Machine-learning estimates, not calculations

{"formula": "α-quartz GeO₂", "sg": "No. 152", "case": "diffusion of O-site I via O vacancies, charge state +3", "xc": "surrogate DFT-HSE06", "migration barrier [eV]": 2.99}